At the ML-HSE06 + SOC level, the interface of GaSb with InₓAl₁₋ₓAs (x = 0.6875), coherently strained to (110)-oriented InP (remark: this method failed a lab check) shows a CBO (In₀.₆₈₇₅Al₀.₃₁₂₅As − GaSb) of -0.41 eV.
According to ML-r2SCAN+rVV10 with HSE06 band edges, the Zr(0001)/MgF₂(101) (rutile type) interface has an electron barrier height of 2.49 eV.
According to ML-r²SCAN, CoSc3 in Pnma has an average linear thermal expansivity at room temperature of 10.8 ppm/K.
At the ML-r²SCAN level, CaAl₂Si₃O₄N₄ in Cmc2₁ shows an effective mass (holes) of 3.8 mₑ.
At the ML-HSE level, K2Na4Mn2CoF15 in Cmmm shows an estimated energy gap of 3.43 eV.
According to ML-HSE, amorphous Si95Sc5 oxide (remark: a learned potential made the glass) has an estimated bandgap with tail states of 6.26 eV.
At the ML-r2SCAN with HSE06 band edges level, the BAs(110)/V₃Rh interface (remark: this method failed a lab check) shows an electron barrier height of 1.34 eV.
According to ML-r2SCAN+rVV10, non-crystalline La₀.₈Zr₀.₂Ox (remark: a learned potential made the glass) has a density ρ of 6.09 g/cm3.
At the ML-r²SCAN level, ordered Ga₀.₂Al₀.₈P in Imm2 shows an εs of 9.9.
According to ML-r2SCAN+rVV10 with HSE06 band edges, monolayer GaSe on TiS2 (remark: this method failed a lab check) has an electron barrier height of 2.39 eV.
According to ML-r²SCAN, a (110)-oriented LiMn₇Se₈ surface in Fm-3m has a work function φ of 4.88 eV.
According to ML-r²SCAN, the Ir host with Zr solute at T = 500 K has a free energy of grain boundary segregation of -0.79 eV.
According to ML-r2SCAN+U+rVV10, MnW2O8 in P-1 (at 300 K) has a lattice thermal conductivity without isotope scattering of 12.8 W m-1 K-1.
At the ML-r²SCAN level, a (0001)-oriented CaMoSiO₆ surface in P312 shows an E_vac − E_VBM of 5.27 eV.
According to ML-r2SCAN with HSE06's shift, non-crystalline lanthanum silicon oxynitride (La₀.₇Si₀.₃O₀.₉₃₁N₀.₄₇₉) (remark: a learned potential made the glass; this method failed a lab check) has an estimated optical gap E_opt from Tauc extrapolation of 3.54 eV.
At the ML-r2SCAN with HSE06 band edges level, nickel at the lithium position in Cu₂LiSbS₄ in I-42m (in the growth that favours it most) (remark: further charges may be stable) shows a formation energy with the Fermi level at midgap of 0.53 eV.
According to ML-r2SCAN+rVV10, the W(100)/1L GaSe junction has an energy per unit area to separate the interface into unrelaxed slabs of 4.58 J m⁻².
At the ML-r²SCAN level, HgHf₂Th₃Ta₂O₁₆ in P1 (temperature: 300) shows an isotopically pure average lattice thermal conductivity at room temperature (r2SCAN, BTE) of 2.90 W m-1 K-1.
At the ML-RPBE level, the (110) surface of Zr4InGe7 in Pmm2 shows an Ead of O using RPBE of -1.09 eV.
At the ML-r²SCAN level, BaIr₂AsP in I4mm shows an estimated energy gap of 0.00 eV.
At the ML-r2SCAN with HSE06 band edges level, the Ge(100)/Pd₃B interface (remark: this method failed a lab check) shows an electron barrier height of 0.62 eV.
According to ML-HSE, BaRu₂Sn₂ in I4/mmm has an estimated energy gap of 0.00 eV.
At the ML-r²SCAN level, Gd₂MoW₂O₁₂ in Pnma (at 300 K) shows a lattice thermal conductivity without isotope scattering of 1.13 W m-1 K-1.
According to ML-r2SCANh, Sn₂Te₂MoO₁₁ in R3m has an εs of 13.3.
According to ML-r2SCAN+U, CsK₃Y₆CoNi₅O₁₈ in P-31m has a compression modulus of 98 GPa.
According to ML-r²SCAN, the Ge(111)/PtIn₂ interface has a γ_int of 0.72 J m⁻².
According to ML-r²SCAN, CuSb₃(PO₄)₆ in P1 has an effective mass (holes) of 14.6 mₑ.
According to ML-r²SCAN, a (0001)-oriented Sc₃Mn₂Si₃ surface in P6₃/mcm has a work function φ of 3.48 eV.
According to ML-r2SCAN+rVV10 with HSE06 band edges, the RhSi(100) [P2₁3]/CaTe(100) [Fm-3m] interface (remark: this method failed a lab check) has an electron barrier height of 1.04 eV.
According to ML-r²SCAN, a (01-12)-oriented Sc₃SnSb surface in R32 has a work function φ of 3.71 eV.
At the ML-r2SCAN with HSE06 band edges level, potassium at the barium position in Ba₂Si₅N₈ in Pmn2₁ (in the growth that favours it most) (remark: further charges may be stable) shows a formation energy with the Fermi level at midgap of 0.02 eV.
According to ML-HSE06 + SOC, the interface of AlₓGa₁₋ₓN (x = 0.625) with In₀.₃₁₂₅Al₀.₅₆₂₅Ga₀.₁₂₅N, coherently strained to (0001)-oriented Al₀.₅₆₂₅Ga₀.₄₃₇₅N (remark: this method failed a lab check) has a CBO (In₀.₃₁₂₅Al₀.₅₆₂₅Ga₀.₁₂₅N − Al₀.₆₂₅Ga₀.₃₇₅N) of -1.14 eV.